Compound & Space group & Method & Universal elastic anisotropy index \\
\hline
Zn2NiTe3O12 & R-3m & ML-r²SCAN+U & 0.7 \\
Ba$_3$Ag$_3$As$_2$PRu$_3$ & Fm-3m, cubic & ML-r2SCAN meta-GGA & 1.4 \\
AgCrCs$_4$Br$_4$F$_4$ & P-1, triclinic & ML-r²SCAN+U & 0.9 \\
Bi2CuCl12 & P-1 & ML-r²SCAN+rVV10 & 1.5 \\
C18H18GeSn & P-1 & ML-r²SCAN+rVV10 & 2.1 \\
Ni$_3$Ga$_{10}$Zn$_{12}$Sc$_5$ & I-4, tetragonal & ML-r2SCAN meta-GGA & 0.15 \\
SnBiAgTe$_4$ & Imma, orthorhombic & ML-r²SCAN+rVV10 & 1.1 \\
ScNi2Al & Fm-3m & ML-r2SCAN meta-GGA & 0.20 \\